ML estimates for known or invented materials:

Calculations on the interface of Ba0.5Sr0.5HfO3 with LaYO3 (substrate: PbSnO3(001)) with an ML model of a dielectric-dependent hybrid+SOC (remark: this method failed a lab check) yield a conduction band offset Ec(LaYO3) − Ec(Ba0.5Sr0.5HfO3) of 1.32 eV.
With ML-r2SCAN meta-GGA, we obtain for tricopper silicide (Cu3Si) (space group Pmm2) a formation enthalpy of -0.02 eV atom⁻¹.
Calculations on a H_i center in AsCa3Cl3 (space group Pm-3m) (optimal growth conditions for forming the defect) with ML-r2SCAN+rVV10 with HSE06 band edges (remark: further charges may be stable) yield a formation energy ΔEf with the Fermi level at the center of the bandgap of 1.61 eV.
Calculations on MgY on β-Ga2O3(100) with ML-r2SCAN with HSE06 band edges (remark: this method failed a lab check) yield a φBn of 0.03 eV.
Calculations on S5SrY4 (space group C2/m) with ML-r2SCAN meta-GGA yield a formation enthalpy of -2.29 eV atom⁻¹.
Calculations on the interface of Si0.84375Ge0.15625 with ZnS0.375Se0.625 (substrate: GaSb(001)) with ML-HSE06+SOC (remark: this method failed a lab check) yield a conduction band offset Ec(ZnS0.375Se0.625) − Ec(Si0.84375Ge0.15625) of 0.60 eV.
With ML-r2SCAN meta-GGA, we obtain for B2BeTi2(110) (space group P4/mbm) a surface energy of 3.30 J/m^2.
Calculations on Ir4Zn (space group P-3m1) with ML-r2SCAN meta-GGA yield a shear modulus G of 152 GPa.
With ML-r2SCAN meta-GGA, we obtain for Er2HfRh6Si3 (space group Cm) an incompressibility of 181 GPa.
With ML-HSE06 hybrid DFT, we obtain for ZnInGaTe2S2 (space group P21) an estimated electronic band gap of 2.11 eV.
Calculations on the Cd(0001)/Al2O3(01−12) (corundum structure) interface with ML-r2SCAN+rVV10 with HSE06 band edges yield a φBn of 3.72 eV.
With ML-r2SCAN+rVV10, we obtain for the Tl(0001)/CaO(001) (rock salt structure) interface (remark: this method failed a lab check) a work of separation of 0.51 J/m^2.